Neural-network predictions for possibly hypothetical materials.

We ran ML-HSE06+SOC on In0.1875Al0.25Ga0.5625As/Al0.875Ga0.125As on GaAs(001) (remark: this method failed a lab check) and found that its valence band offset Ev(In0.1875Al0.25Ga0.5625As) − Ev(Al0.875Ga0.125As) is 0.44 eV. When La–Nb–O glass (33.1 at.% La, 4.9 at.% Nb and 62 at.% O) is calculated with ML-r2SCAN meta-GGA (remark: a learned potential made the glass), the static dielectric constant ε0 is 26.4. When NaGeTe2 [P-1] is calculated with ML-r²SCAN+rVV10, the bulk modulus K is 18.3 GPa. We ran ML-r²SCAN+rVV10 on Ir(001) on Mo2C(111) (ζ-Fe2N structure) (remark: this method failed a lab check) and found that its reversible work per unit area to separate the interface into two free surfaces is 4.78 J m⁻². When GdAlO3 (100) (Pnma) covered by AgGaS2 (110) (I-42d), lattice match 2 is calculated with ML-r²SCAN+rVV10 with HSE06 band edges (remark: 4f levels left out), the valence band offset Ev(AgGaS2) − Ev(GdAlO3) is 2.44 eV. When Ga (111) (Cmce) on top of BaSnO3 (100) (Pm-3m) is calculated with ML-r²SCAN+rVV10 with HSE06 band edges (remark: this method failed a lab check), the n-type SBH is -0.37 eV. When tetragonal CoNdGe3 [I4mm, tetragonal] is calculated with ML-GGA-PBEsol, the resistivity ρ at 300 K is 24.6 μΩ-cm. We ran ML-r²SCAN+rVV10, averaged at 300 K on tetragonal beryllium difluoride [P4_2/mnm, tetragonal] and found that its average hole effective mass is 3.7 mₑ. When Ag3Bi19Pd4SeS12 [Cmcm] is calculated with ML-r2SCAN meta-GGA, the enthalpy of formation is -0.30 eV/atom. We ran ML-r2SCAN meta-GGA on triclinic In7VTl14Ta7US38 [P-1, triclinic] and found that its rigidity modulus is 10.9 GPa. We ran ML-HSE06 hybrid DFT on cubic In12Pd8IrRhCo10 [F-43m, cubic] and found that its estimated band gap is 0.00 eV. When a PbHf0.5Ge0.5O3/Ba0.5Ca0.5Sn0.75Ge0.25O3 heterostructure on a (001) NaTa0.75Nb0.25O3 substrate is calculated with an ML model of a dielectric-dependent hybrid+SOC (remark: this method failed a lab check), the conduction band offset Ec(Ba0.5Ca0.5Sn0.75Ge0.25O3) − Ec(PbHf0.5Ge0.5O3) is -0.49 eV.